{"compound": "tetragonal La2Ni4GeP3", "space_group": "P-4m2", "method": "ML-r²SCAN", "400–700 nm absorption cross section per volume of a sphere in water in the small-particle limit [μm²/μm³]": 16}
{"compound": "tetragonal Ti8Al", "space_group": "I4/mmm", "method": "ML-r²SCAN", "400–700 nm absorption cross section per volume of a sphere in water in the small-particle limit [μm²/μm³]": 14}
{"compound": "Ca2Ir4ZnGe3", "space_group": "P-4m2", "method": "ML-r²SCAN", "400–700 nm absorption cross section per volume of a sphere in water in the small-particle limit [μm²/μm³]": 17}
{"compound": "tetragonal Nd3Lu5Fe4Pd2Au2", "space_group": "I4mm", "method": "ML-r²SCAN", "400–700 nm absorption cross section per volume of a sphere in water in the small-particle limit [μm²/μm³]": 19}
{"compound": "hexagonal Y5Sc8As2C5S2", "space_group": "P-6m2", "method": "ML-r²SCAN", "400–700 nm absorption cross section per volume of a sphere in water in the small-particle limit [μm²/μm³]": 14}
{"compound": "LiLa2Ge6", "space_group": "Amm2", "method": "ML-r²SCAN", "400–700 nm absorption cross section per volume of a sphere in water in the small-particle limit [μm²/μm³]": 16}
{"compound": "orthorhombic Zr2Ir5B", "space_group": "Pbam", "method": "ML-r²SCAN", "400–700 nm absorption cross section per volume of a sphere in water in the small-particle limit [μm²/μm³]": 6.9}
{"compound": "tetragonal Ag9Ga2Sn", "space_group": "P4/mmm", "method": "ML-r²SCAN", "400–700 nm absorption cross section per volume of a sphere in water in the small-particle limit [μm²/μm³]": 24}
{"compound": "tetragonal Th14WAl", "space_group": "P4/mmm", "method": "ML-r²SCAN", "400–700 nm absorption cross section per volume of a sphere in water in the small-particle limit [μm²/μm³]": 10}
{"compound": "cubic La4TaNi", "space_group": "F-43m", "method": "ML-r²SCAN", "400–700 nm absorption cross section per volume of a sphere in water in the small-particle limit [μm²/μm³]": 14}
{"compound": "tetragonal La3MnGe4Pt4Au3", "space_group": "P4/mmm", "method": "ML-r²SCAN", "400–700 nm absorption cross section per volume of a sphere in water in the small-particle limit [μm²/μm³]": 18}
{"compound": "Mg7Zr6Zn15Ga7Sn", "space_group": "Cmcm", "method": "ML-r²SCAN", "400–700 nm absorption cross section per volume of a sphere in water in the small-particle limit [μm²/μm³]": 11}
{"compound": "orthorhombic Hf2Zr2TiSn2Bi2Rh", "space_group": "Immm", "method": "ML-r²SCAN", "400–700 nm absorption cross section per volume of a sphere in water in the small-particle limit [μm²/μm³]": 12}
{"compound": "monoclinic Zr3Co2Si4", "space_group": "C2/m", "method": "ML-r²SCAN", "400–700 nm absorption cross section per volume of a sphere in water in the small-particle limit [μm²/μm³]": 13}
{"compound": "Mn3Al5Fe5Pd2", "space_group": "Pmm2", "method": "ML-r²SCAN", "400–700 nm absorption cross section per volume of a sphere in water in the small-particle limit [μm²/μm³]": 17}
{"compound": "tetragonal NiLiPt2", "space_group": "P4/mmm", "method": "ML-r²SCAN", "400–700 nm absorption cross section per volume of a sphere in water in the small-particle limit [μm²/μm³]": 16}